Surrogate-model predictions

With surrogate HSE06, we obtain for a pair made of a substitutional In impurity at the C site and Na at an interstitial site in 4H-SiC an E_bind (positive means attraction) for In_{C} (q = +1) + Na_{i} (q = +1) → (In_{C}–Na_{i}) (q = +2) of 0.17 eV.
With ML-HSE06, we obtain for a pair made of a substitutional Sn impurity at the Ga site and a substitutional Y impurity at the Ga site in GaN an E_bind (positive means attraction) for neutral pair from neutral constituents of -0.03 eV.